ML-HSE06 gives KGaH4 [Pnma] an electronic part of the relative permittivity (ε_el) of 2.61.